Machine-learning estimates, not calculations

Calculations on Cd on Hf's site next to S on O's site in monoclinic HfO2 (space group P21/c) with ML-predicted hybrid DFT (HSE06) (remark: shallow levels aren't counted) yield a (0/−2) level relative to the valence band maximum of 2.59 eV.
Calculations on migration of the He interstitial in zinc-blende aluminum arsenide (q=0) with surrogate DFT (r2SCAN) yield a migration barrier of 0.82 eV.
With surrogate hybrid DFT (HSE06), we obtain for a Ta atom occupying a Ga lattice site adjacent to a Ga antisite on the Zn site (TaGa–GaZn) in IGZO (space group P2/m) (long-range-ordered alloy) a binding energy of the complex for (Ga_Zn–Ta_Ga)^+3 from Ga_Zn^+1 + Ta_Ga^+2 (> 0 is attractive) of -0.62 eV.
Calculations on a Mn atom occupying an Al lattice site adjacent to a Fe atom occupying an Al lattice site (MnAl–FeAl) in w-aluminum nitride with surrogate hybrid DFT (HSE06) (remark: shallow levels aren't counted) yield a (+1/0) level relative to the valence band maximum of 1.31 eV.
With surrogate hybrid DFT (HSE06), we obtain for Cl on O's site next to interstitial Mn in β-Ga2O3 (space group C2/m) (remark: shallow levels aren't counted) a (+4/+3) level relative to the valence band maximum of 1.07 eV.
With ML-predicted hybrid DFT (HSE06), we obtain for a Mo atom occupying a Ga lattice site adjacent to a Ca atom occupying a Ga lattice site (MoGa–CaGa) in wurtzite gallium(III) nitride (space group P63mc) a binding energy of the complex for neutral defects (> 0 is attractive) of 2.68 eV.
With estimated hybrid DFT (HSE06), we obtain for Ta on Sn's site next to Ti on Sn's site in rutile SnO2 (space group P42/mnm) (remark: shallow levels aren't counted) a (+2/+1) level's depth below the conduction band minimum of 2.76 eV.
Calculations on migration of the Cr interstitial in wurtzite beryllia (q=+3) with ML-predicted hybrid DFT (HSE06) yield a migration barrier of 2.05 eV.